* Al2O3 with a crystalline W3Rh overlayer, interfacial oxygen 7 nm⁻²: ML-DFT (r2SCAN) (remark: a learned potential made the glass) work of adhesion Wad for rigid separation 1.54 J m⁻²
* Hg8Se7S [F-43m]: ML-r2SCAN+rVV10 E_form -0.22 eV atom⁻¹
* bilayer NbRhTe4: ML-r2SCAN+rVV10 (remark: this method failed a lab check) separation work 0.367 J m⁻²
* InP0.25As0.75/GaSb interface on a (001) InP substrate: ML-HSE06 + spin-orbit coupling (remark: this method failed a lab check) conduction band discontinuity ΔEc (positive if higher in GaSb) 0.92 eV